ML-HSE06 + SOC predicts that the GaP/CdS0.9375Te0.0625 heterojunction, strained to GaAs (110) (remark: this method failed a lab check) has a valence-band edge of GaP above that of CdS0.9375Te0.0625 of 0.60 eV.
ML-HSE06 + SOC predicts that the In0.1875Al0.75Ga0.0625As/Zn0.875Mg0.125Se heterojunction, strained to ZnSe (001) (remark: this method failed a lab check) has a valence-band edge of In0.1875Al0.75Ga0.0625As above that of Zn0.875Mg0.125Se of 0.76 eV.
ML-HSE06 + SOC predicts that the AlP0.8125Sb0.1875/Si0.4375Ge0.5625 heterojunction, strained to Ge (110) (remark: this method failed a lab check) has a valence-band edge of AlP0.8125Sb0.1875 above that of Si0.4375Ge0.5625 of -0.78 eV.
ML-HSE06 + SOC gives the AlAs0.625P0.375/ZnSe heterojunction, strained to GaAs (110) (remark: this method failed a lab check) a valence-band edge of AlAs0.625P0.375 above that of ZnSe of 0.41 eV.
ML-HSE06 + SOC predicts that the ZnSe/ZnSe0.75Te0.25 heterojunction, strained to GaAs (110) (remark: this method failed a lab check) has a valence-band edge of ZnSe above that of ZnSe0.75Te0.25 of -0.49 eV.
ML-HSE06 + SOC gives the In0.1875Ga0.8125As/In0.375Al0.125Ga0.5As0.9375Sb0.0625 heterojunction, strained to GaAs (001) (remark: this method failed a lab check) a valence-band edge of In0.1875Ga0.8125As above that of In0.375Al0.125Ga0.5As0.9375Sb0.0625 of -0.12 eV.
ML-HSE06 + SOC gives the Zn0.25Mg0.75S0.4375Te0.5625/Hg0.25Zn0.75Se0.1875Te0.8125 heterojunction, strained to ZnTe (001) (remark: this method failed a lab check) a valence-band edge of Zn0.25Mg0.75S0.4375Te0.5625 above that of Hg0.25Zn0.75Se0.1875Te0.8125 of -0.80 eV.
ML-HSE06 + SOC predicts that the MgSe0.9375Te0.0625/Zn0.1875Cd0.8125Se0.75Te0.25 heterojunction, strained to GaSb (110) (remark: this method failed a lab check) has a valence-band edge of MgSe0.9375Te0.0625 above that of Zn0.1875Cd0.8125Se0.75Te0.25 of -0.87 eV.